Predictions of a model fitted to DFT

[ML-r2SCAN meta-GGA] YTa2N4 in Cmcm: shear modulus = 163 GPa